Predictions of a model fitted to DFT for possibly hypothetical materials (not first-principles results):

With ML-r2SCAN+rVV10 and r2SCAN, we obtain for LiBr in Pm-3m an electron polaron binding of 108 meV.
With ML-r2SCAN, we obtain for As11Be6In2Sb3Sn6 in #5 an electron polaron binding of 1 meV.
Calculations on BiGa2S4 in P4/nnc with ML-r2SCAN+rVV10 and r2SCAN yield an electron polaron binding of 60 meV.
With ML-r2SCAN+rVV10 and r2SCAN, we obtain for AlBr3 in #12 an electron polaron binding of 65 meV.
With ML-r2SCAN, we obtain for Al9Ge2O19Rh in #12 an electron polaron binding of 296 meV.
Calculations on C3Ga2N6 in #92 with ML-r2SCAN yield an electron polaron binding of 153 meV.
Calculations on O4SrTm2 in #62 with ML-r2SCAN yield an electron polaron binding of 166 meV.
Calculations on BTe in #166 with ML-r2SCAN+rVV10 and r2SCAN yield an electron polaron binding of 0 meV.
Calculations on Ca2SiO4 in Pnma with ML-r2SCAN yield an electron polaron binding of 161 meV.
Calculations on GeK2La2S6 in #1 with ML-r2SCAN+rVV10 and r2SCAN yield an electron polaron binding of 105 meV.
With ML-r2SCAN, we obtain for Ag3MoO3F3 in R3 an electron polaron binding of 127 meV.
With ML-r2SCAN, we obtain for Ba3La2Sb4 in #62 an electron polaron binding of 18 meV.
Calculations on ordered AlAs0.5P0.5 in #160 with ML-r2SCAN+rVV10 and r2SCAN yield an electron polaron binding of 13 meV.
Calculations on CuHfO8V2 in #119 with ML-r2SCAN yield an electron polaron binding of 193 meV.
Calculations on MgVBiO5 in P21 with ML-r2SCAN yield an electron polaron binding of 269 meV.
With ML-r2SCAN, we obtain for CsInK2O3 in #12 an electron polaron binding of 104 meV.